ML estimates for materials that may not exist:

Calculations on LaPO4 (C2/c, monoclinic) with ML-r²SCANh yield a static relative permittivity of 12.7.
With ML-r²SCAN and r²SCAN+rVV10, we obtain for C32H30S2 (P-1, triclinic) a static relative permittivity of 3.84.
With ML-DFT-r2SCAN, we obtain for BaSrS4O14 (P-1, triclinic) a static relative permittivity of 6.53.
With ML-DFT-r2SCAN, we obtain for K2UO4 (I4/mmm) a static relative permittivity of 11.5.
With ML-r²SCANh, we obtain for Na3MoN3 (C2/m, monoclinic) a static relative permittivity of 9.5.
Calculations on BaSrAsF (P4/nmm, tetragonal) with ML-DFT-r2SCAN yield a static relative permittivity of 16.2.
Calculations on BiSbTeS2 (R3m, rhombohedral) with ML-r²SCAN+rVV10 yield a static relative permittivity of 110.
Calculations on CaCd4Si10O23F4 (C2, monoclinic) with ML-DFT-r2SCAN yield a static relative permittivity of 6.33.
Calculations on Sr3NiO4 (C2/m, monoclinic) with ML-r²SCAN+U and HSE06 yield a static relative permittivity of 16.4.
With ML-HSEsol, we obtain for AgAu4Cl5 (C2221, orthorhombic) a static relative permittivity of 5.35.
Calculations on InGa4N5 (I-4) with ML-DFT-r2SCAN yield a static relative permittivity of 10.6.
With ML-HSEsol, we obtain for Rb2AgVS4 (Fddd, orthorhombic) a static relative permittivity of 7.0.
Calculations on K2RuO3 (P63/m, hexagonal) with ML-HSEsol yield a static relative permittivity of 6.6.
With ML-DFT-r2SCAN, we obtain for K2SO3 (P-3m1) a static relative permittivity of 6.7.
Calculations on V9Te8 (P1, triclinic) with ML-r²SCAN and r²SCAN+rVV10 yield a static relative permittivity of 20.2.
Calculations on CaFeSiO4(OH) (P212121) with ML-r²SCAN+U and HSE06 yield a static relative permittivity of 12.0.